Estimated by a model fitted to DFT

Calculations on Mg replacing Zn complexed with Ga replacing Zn in ZnO with estimated DFT-HSE06 yield an Eb for Ga_Zn^{+} + Mg_Zn^{0} -> (Ga_Zn–Mg_Zn)^{+} (positive = bound) of -0.02 eV.
Calculations on Nb replacing Cd complexed with I replacing Te in CdTe with ML-predicted DFT-HSE06 yield an Eb for Fermi energy at mid-gap (positive = bound) of -0.16 eV.
With ML-estimated DFT-HSE06, we obtain for the Cu interstitial complexed with a substitutional P impurity in Si an Eb for neutral defects (positive = bound) of 0.45 eV.
Calculations on F replacing O complexed with Ba replacing Zr in monoclinic ZrO2 with ML-predicted DFT-HSE06 yield an Eb for Ba_Zr^{+} + F_O^{+} -> (Ba_Zr–F_O)^{2+} (positive = bound) of 0.42 eV.
With estimated DFT-HSE06, we obtain for the O interstitial complexed with Zn replacing Ge in zinc-blende Si0.5Ge0.5 (space group F-43m) (alloy with ordered site occupancy) an Eb for Zn_Ge^{2-} + O_i^{0} + 2 h⁺ -> (Zn_Ge–O_i)^{0} (positive = bound) of 0.26 eV.
With ML-DFT-HSE06, we obtain for Hf replacing Si complexed with Br replacing O in low quartz (SiO2) an Eb for Br_O^{-} + Hf_Si^{0} -> (Br_O–Hf_Si)^{-} (positive = bound) of 0.82 eV.
With estimated DFT-HSE06, we obtain for interstitial Be next to interstitial Be in diamond-cubic Ge (space group Fd-3m) an Eb for Fermi energy at the conduction band edge (positive = bound) of 0.45 eV.
With surrogate DFT-HSE06, we obtain for O replacing N complexed with Li replacing Si in beta-Si3N4 (space group P63/m) an Eb for neutral defects (positive = bound) of 5.42 eV.
With ML-estimated DFT-HSE06, we obtain for the Cr interstitial complexed with As replacing N in GaN an Eb for Fermi energy at the valence band edge (positive = bound) of 0.04 eV.
Calculations on an O self-interstitial complexed with a Si-on-Hf antisite defect in HfSiO4 (space group I41/amd) with ML-predicted DFT-HSE06 yield an Eb for Si_Hf^{0} + O_i^{+} -> (Si_Hf–O_i)^{+} (positive = bound) of 1.47 eV.
With ML-DFT-HSE06, we obtain for Ta on Zn's site next to interstitial Cu in ZnTe (space group F-43m) an Eb for Ta_Zn^{-} + Cu_i^{+} -> (Ta_Zn–Cu_i)^{0} (positive = bound) of 0.72 eV.
Calculations on the Li interstitial complexed with Ba replacing Ti in rutile TiO2 with surrogate DFT-HSE06 yield an Eb for Ba_Ti^{+} + Li_i^{+} -> (Ba_Ti–Li_i)^{2+} (positive = bound) of 0.12 eV.
Calculations on Zn replacing La complexed with C replacing La in hexagonal La2O3 with ML-estimated DFT-HSE06 yield an Eb for neutral defects (positive = bound) of 4.65 eV.
With ML-predicted DFT-HSE06, we obtain for the Mn interstitial complexed with N replacing O in theta-Al2O3 an Eb for N_O^{0} + Mn_i^{2+} -> (N_O–Mn_i)^{2+} (positive = bound) of 1.81 eV.
With estimated DFT-HSE06, we obtain for a C self-interstitial complexed with La replacing Si in 4H-SiC an Eb for La_Si^{0} + C_i^{2+} -> (La_Si–C_i)^{2+} (positive = bound) of 1.52 eV.
With ML-DFT-HSE06, we obtain for In on Ga's site next to Lu on Ga's site in zinc-blende GaP (space group F-43m) an Eb for Fermi energy at mid-gap (positive = bound) of -0.01 eV.
With ML-DFT-HSE06, we obtain for P replacing O complexed with Li replacing In in bixbyite In2O3 (space group Ia-3) an Eb for Li_In^{2-} + P_O^{5+} -> (Li_In–P_O)^{3+} (positive = bound) of 4.92 eV.
Calculations on As on W's site next to Te on Se's site in 2H-WSe2 (space group P63/mmc) with ML-DFT-HSE06 yield an Eb for Fermi energy at the valence band edge (positive = bound) of -0.01 eV.
With surrogate DFT-HSE06, we obtain for the Li interstitial complexed with W replacing Ga in beta-Ga2O3 an Eb for W_Ga^{0} + Li_i^{+} -> (W_Ga–Li_i)^{+} (positive = bound) of 0.07 eV.
With ML-DFT-HSE06, we obtain for Zn replacing Sn complexed with Cl replacing O in rutile SnO2 (space group P42/mnm) an Eb for neutral defects (positive = bound) of 3.67 eV.
Calculations on Ta on Hf's site next to interstitial K in monoclinic HfO2 (space group P21/c) with ML-predicted DFT-HSE06 yield an Eb for Ta_Hf^{-} + K_i^{0} -> (Ta_Hf–K_i)^{-} (positive = bound) of 0.47 eV.
With ML-predicted DFT-HSE06, we obtain for B on Zr's site next to Na on Hf's site in HfZrO4 (space group Pc) (an ordered alloy) an Eb for Fermi level at the host's own trapped hole's level (positive = bound) of 0.73 eV.
Calculations on Ge on B's site next to Lu on B's site in BN (space group F-43m) with estimated DFT-HSE06 yield an Eb for Ge_B^{+} + Lu_B^{0} -> (Ge_B–Lu_B)^{+} (positive = bound) of -0.13 eV.
Calculations on a substitutional Cl impurity complexed with a substitutional Bi impurity in diamond (C) with ML-predicted DFT-HSE06 yield an Eb for Bi_C^{0} + Cl_C^{0} -> (Bi_C–Cl_C)^{0} (positive = bound) of 3.94 eV.
With surrogate DFT-HSE06, we obtain for the Be interstitial complexed with Mn replacing Sc in cubic Sc2O3 (space group Ia-3) an Eb for Fermi energy at mid-gap (positive = bound) of 1.17 eV.
Calculations on Ag on Si's site next to Li on Si's site in ZrSiO4 (space group I41/amd) with estimated DFT-HSE06 yield an Eb for Ag_Si^{3-} + Li_Si^{3-} -> (Ag_Si–Li_Si)^{6-} (positive = bound) of -2.25 eV.
Calculations on In replacing Mg complexed with Hf replacing Mg in MgO with ML-DFT-HSE06 yield an Eb for Fermi energy at the conduction band edge (positive = bound) of 0.69 eV.
Calculations on Si replacing Ga complexed with Ca replacing Ga in GaAs with estimated DFT-HSE06 yield an Eb for Fermi energy at the valence band edge (positive = bound) of 0.38 eV.
Calculations on the Be interstitial complexed with a missing Mo atom in 2H-MoS2 with estimated DFT-HSE06 yield an Eb for v_Mo^{2-} + Be_i^{2+} -> (v_Mo–Be_i)^{0} (positive = bound) of 2.85 eV.
With estimated DFT-HSE06, we obtain for B on In's site next to Si on Zn's site in InGaZnO4 (space group P2/m) (an ordered alloy) an Eb for neutral defects (positive = bound) of 0.35 eV.
Calculations on Zn on Al's site next to interstitial vanadium (V, which isn't a vacancy) in wurtzite AlN (space group P63mc) with surrogate DFT-HSE06 yield an Eb for Zn_Al^{-} + vanadium_i^{2+} -> (Zn_Al–vanadium_i)^{+} (positive = bound) of 1.57 eV.
With estimated DFT-HSE06, we obtain for S replacing O complexed with Be replacing Ge in rutile GeO2 (space group P42/mnm) an Eb for Fermi energy at mid-gap (positive = bound) of 1.08 eV.